{"compound": "Sb2Se3S", "space_group": "Pm", "method": "ML-r2SCAN+rVV10", "Debye temp. [K]": 190}
{"compound": "Au3Pt2Y", "space_group": "Amm2", "method": "ML-r²SCAN", "R at λ = 633 nm [%]": 59}
{"compound": "BaPtS3Sr", "space_group": "C2/m", "method": "ML-r²SCAN", "phonon free energy at 600 K [meV atom⁻¹]": -171}
{"compound": "Ca3FW2", "space_group": "Cmcm", "method": "ML-r2SCAN+rVV10", "electrical resistivity times electron mean free path (ρ·λ) for transport along the best axis [×10⁻¹⁶ Ω m²]": 15}